# Neural-network predictions for possibly hypothetical materials

With ML-DFT-r2SCAN, we obtain for the (100) surface plane of MnIr6Zn [P4/mmm, #123] a surface energy of 2.46 J/m².